| Formula | Symmetry | System | Method | Remark | Result |
|---|---|---|---|---|---|
| cubic BAs(111)A on a trigonal AlPO<sub>4</sub>(0001) substrate | - | - | ML-r²SCAN+rVV10 with HSE06 band edges | - | valence offset (film less substrate) 4.39 eV |
| tetragonal Sm<sub>2</sub>O<sub>2</sub>Te(101) grown on rhombohedral Ca<sub>2</sub>PI(0001) | - | - | ML-r²SCAN+rVV10 | this method failed a lab check | work of separation 0.26 J/m² |
| SrZn<sub>3</sub>In<sub>5</sub>AsPd | P-62m, hexagonal | - | ML-DFT-r2SCAN | - | plasma frequency 4.50 eV |
| Cr on an AlGaAs<sub>2</sub>(110) substrate | - | - | ML-DFT-r2SCAN | - | interface energy 1.71 J/m² |
| Al<sub>3</sub>Cu<sub>8</sub>In intermetallic | R3m, rhombohedral | - | ML-DFT-r2SCAN | - | plasma frequency 5.94 eV |
| amorphous SiO<sub>2</sub>/Zr<sub>3</sub>Ir interface | - | - | ML-DFT-r2SCAN | a learned potential made the glass | unrelaxed work of separation 2.80 J/m² |
| Bi<sub>0.5</sub>Y<sub>0.5</sub>InO<sub>3</sub>/KNbO<sub>3</sub> interface, strained to NaNbO<sub>3</sub> (001) | - | - | an ML model of a dielectric-dependent hybrid+SOC | this method failed a lab check | hole barrier from the first layer into the second 1.00 eV |
| α-Cr | - | dilute Ti solute | ML-DFT-r2SCAN | - | heat of solution from its element 0.39 eV |
| non-crystalline 72.4Ta<sub>2</sub>O<sub>5</sub>·27.6TiO<sub>2</sub> | - | - | ML-r²SCAN+rVV10 | a learned potential made the glass | formation energy -3.07 eV/atom |
| amorphous SiO<sub>2</sub>/HfO<sub>2</sub> gate stack with 75% Ra–25% Eu oxide dipole layer | - | - | ML-DFT-r2SCAN | a learned potential made the glass; this method failed a lab check; the HfO2 is largely crystalline | threshold shift -1.036 V |
| HfZr5N5 | C2/m | - | ML-DFT-PBEsol | - | predicted band gap 0.00 eV |
| ZrMo2 on α-Ga2O3(0001) | - | - | ML-r²SCAN with HSE06 band edges | this method failed a lab check | electron barrier 0.24 eV |
| amorphous Be0.8Nb0.2O1.3 on 4H-SiC | - | - | ML-r²SCAN with hybrid band edges | a learned potential made the glass; this method failed a lab check | electron barrier 0.39 eV |
| HfZr<sub>2</sub>Co<sub>4</sub>Sr<sub>2</sub>Sb(121) | Imm2, orthorhombic | - | ML-DFT-PBEsol | - | surface energy 1.20 J/m2 |
| K2PbCl4 | Pbam | - | ML-DFT-r2SCAN | - | hole mass 1.95 m_e |
| non-crystalline Si<sub>16</sub>Sb<sub>52</sub>Se<sub>32</sub> | - | - | ML-r²SCAN+rVV10 | a learned potential made the glass | formation energy -0.06 eV/atom |
| amorphous ZrO<sub>2</sub>/Al<sub>3</sub>Hf interface | - | - | ML-DFT-r2SCAN | a learned potential made the glass | unrelaxed work of separation 2.17 J/m² |
| NaPrTe2 | I4/mcm | - | ML-r²SCAN+rVV10 | - | formation energy -1.46 eV/atom |
| hexagonal AuSn(10-10)/trigonal BaMg<sub>2</sub>As<sub>2</sub>(10-11) interface | - | - | ML-r²SCAN+rVV10 with HSE06 band edges | this method failed a lab check | electron barrier 0.78 eV |
| PrNb3Mo6O19 | P-31m | - | ML-DFT-HSE06 | 4f levels left out | predicted band gap 1.72 eV |
| Al0.375Ga0.625As/In0.125Ga0.875P on In0.5Ga0.5P(001) | - | - | ML-HSE06+SOC | this method failed a lab check | hole barrier from the first layer into the second 0.12 eV |
| GeSn<sub>2</sub>Se<sub>6</sub> | Ibam, orthorhombic | - | ML-r²SCAN+rVV10 | - | predicted band gap 1.33 eV |
| IrCu intermetallic | R-3m, rhombohedral | (10-17)-oriented surface | ML-r²SCAN+D4 | - | surface energy 2.37 J/m2 |
| C4H6ClNaP2 | Pca21 | - | ML-r²SCAN+rVV10 | without LO-TO splitting | highest zone-center phonon 2952 cm-1 |
| amorphous Si79La14B7 oxynitride with 44% N | - | - | ML-r²SCAN+rVV10 | a learned potential made the glass | Young's modulus 118 GPa |
| NbAlB2 | Cmcm | - | ML-DFT-PBEsol | - | shear modulus 165 GPa |
| Ti<sub>3</sub>IrGe<sub>2</sub>C | I4/mmm, tetragonal | - | ML-DFT-r2SCAN | - | bulk modulus 177 GPa |
| In2TiO5 | Pnma | - | ML-r²SCAN, quasi-harmonic to first order | - | mean linear thermal expansion at 300 K by r2SCAN 6.4 10⁻⁶/K |
| PbTi<sub>0.5</sub>Zr<sub>0.5</sub>O<sub>3</sub>/BiYO<sub>3</sub> interface, strained to CaZrO<sub>3</sub> (001) | - | - | an ML model of a dielectric-dependent hybrid+SOC | this method failed a lab check | hole barrier from the first layer into the second -0.22 eV |
| scandium palladium boride ScPd<sub>2</sub>B | P6<sub>2</sub>22, hexagonal | - | ML-DFT-r2SCAN | - | plasma energy in r2SCAN 1.53 eV |
| olivine-type Mg<sub>2</sub>SiSe<sub>4</sub> | - | Al<sub>Mg</sub> | ML-DFT-HSE06 | further charges may be stable | transition level above valence band (+1/0) 2.53 eV |
| cubic ZnRh<sub>2</sub>O<sub>4</sub>(110) on a tetragonal BaTiO<sub>3</sub>(110) substrate | - | - | ML-r²SCAN+rVV10 with HSE06 band edges | - | valence offset (film less substrate) 1.34 eV |